Machine-learning estimates, not calculations

## P63/mmc Ti3Al(0001) on Pm-3m ScPd3(111)
estimated r2SCAN+rVV10 results
ideal work of separation: 4.34 J m-2

## P-3m1 Ag2F(10-10) on I-4 ZnGa2Te4(001)
estimated r2SCAN+rVV10 results
remark: this method failed a lab check: work of separation
ideal work of separation: 1.29 J m-2

## Zr(0001) coating on Ta-terminated TaN(101̄1) (tungsten carbide type)
estimated r2SCAN+rVV10 results
remark: this method has passed no lab check, and failed one on pairs that react
ideal work of separation: 4.33 J m-2

## hexagonal SrPd₅(101̄0)/orthorhombic perovskite NaMgF₃(010)
estimated r2SCAN+rVV10 results
remark: this method failed a lab check: work of separation
ideal work of separation: 0.73 J m-2

## Im-3m Nb(100) on Pm-3m ThTe(110)
estimated r2SCAN+rVV10 results
ideal work of separation: 2.65 J m-2

## hexagonal TaS₂(0001)/rhombohedral As(0001)
estimated r2SCAN+rVV10 results
ideal work of separation: 0.39 J m-2

## fcc Cu(111)/rhombohedral CaPtF₆(112̄0)
estimated r2SCAN+rVV10 results
remark: this method failed a lab check: work of separation
ideal work of separation: 0.99 J m-2

## cubic Fe(100)/cubic KCl(110)
estimated r2SCAN+rVV10 results
remark: this method failed a lab check: work of separation
ideal work of separation: 0.35 J m-2

## Fe(110) on LaPO4(010) (monazite structure)
estimated r2SCAN+rVV10 results
remark: this method failed a lab check: a work of adhesion's change between two substrates
ideal work of separation: 0.78 J m-2

## cubic SiGe(110)/orthorhombic CaZrO₃(001)
estimated r2SCAN+rVV10 results
ideal work of separation: 1.79 J m-2

## hexagonal Ti₂GaC(0001)/rhombohedral Al₂O₃(0001)
estimated r2SCAN+rVV10 results
remark: this method failed a lab check: work of separation
ideal work of separation: 2.01 J m-2

## tetragonal Bi₂O₂Se(112)/trigonal ZrS₂(0001)
estimated r2SCAN+rVV10 results
ideal work of separation: 0.39 J m-2

## P63mc BeO(10-10) on Fm-3m KCl(110)
estimated r2SCAN+rVV10 results
ideal work of separation: 0.47 J m-2

## I-42m Cu2ZnSiTe4(110) on F-43m LiAlSi(110)
estimated r2SCAN+rVV10 results
ideal work of separation: 0.89 J m-2

## orthorhombic HfSi(210)/hexagonal YSi₂(101̄1)
estimated r2SCAN+rVV10 results
ideal work of separation: 1.82 J m-2

## Pbcn V2C(110) on I-42d CuGaS2(110)
estimated r2SCAN+rVV10 results
remark: this method failed a lab check: work of separation
ideal work of separation: 3.11 J m-2

## tetragonal MoO₂(001)/face-centered cubic Rh(100)
estimated r2SCAN+rVV10 results
ideal work of separation: 2.54 J m-2

## H-phase Ti₂AlN(0001)/hexagonal FeSn(202̄1)
estimated r2SCAN+rVV10 results
ideal work of separation: 3.68 J m-2

## tetragonal AlInP₂(001) [zincblende (100)]/orthorhombic LaYO₃(100)
estimated r2SCAN+rVV10 results
ideal work of separation: 1.02 J m-2

## cubic Nb₃Sn(110)/cubic LaRu₂(110)
estimated r2SCAN+rVV10 results
ideal work of separation: 5.62 J m-2

## P213 PdGa(100) on Pbcn MgNb2O6(010)
estimated r2SCAN+rVV10 results
remark: this method failed a lab check: work of separation
ideal work of separation: 1.08 J m-2

## R-3m Th3N4(0001) on P-3m1 HfSe2(0001)
estimated r2SCAN+rVV10 results
ideal work of separation: 0.59 J m-2

## Fm-3m Au(100) on P42/mnm SnO2(101)
estimated r2SCAN+rVV10 results
remark: this method failed a lab check: work of separation
ideal work of separation: 1.17 J m-2

## L12-ordered CuAu₃(100)/cubic PtSn₂(111)
estimated r2SCAN+rVV10 results
ideal work of separation: 1.99 J m-2

## trigonal BaMg₂P₂(0001)/orthorhombic Rb₂Se₃(110)
estimated r2SCAN+rVV10 results
ideal work of separation: 0.38 J m-2

## TiAl(101) coating on O-terminated delafossite-structured PtCoO₂(011̄1)
estimated r2SCAN+rVV10 results
remark: this method has passed no lab check, and failed one on pairs that react
ideal work of separation: 4.55 J m-2

## hexagonal Zr(0001)/cubic BaMoO₃(100)
estimated r2SCAN+rVV10 results
ideal work of separation: 3.68 J m-2

## cubic ZnTe(111)A/hexagonal CaAgAs(101̄0)
estimated r2SCAN+rVV10 results
ideal work of separation: 1 J m-2

## cubic SrMg(111)/cubic TiN(100)
estimated r2SCAN+rVV10 results
ideal work of separation: 1.18 J m-2

## tetragonal Pd₄S(110)/TiSi₂(010) (Cmcm)
estimated r2SCAN+rVV10 results
ideal work of separation: 4.4 J m-2

## tetragonal SnO₂(100)/tetragonal AlInP₂(112) [zincblende (110)]
estimated r2SCAN+rVV10 results
ideal work of separation: 1.52 J m-2

## hexagonal YB₂(101̄1)/monoclinic Ir₄Si₅(001)
estimated r2SCAN+rVV10 results
ideal work of separation: 3.2 J m-2